Within ML-hybrid DFT (HSE06), Y at the Ca position in Bi2Ca6AsP (P21/c) (remark: further charges may be stable) is found to have an E(+1/0) - E_VBM of 1.4 eV.
Within ML-r²SCAN+rVV10, copper(111) on a titanium nitride (110) (rock salt type) substrate (remark: this method failed a lab check) is found to have a work of interfacial separation per unit area of 2.8 J/m^2.